A fitted model's guesses for possibly hypothetical materials (not calculations):

SrZrTeO6 [#149] was studied in ML-r²SCAN, where its ε(0) equals 11.2. Hf3N4 [#227] was studied in ML-r²SCAN, where its ε(0) equals 53.9.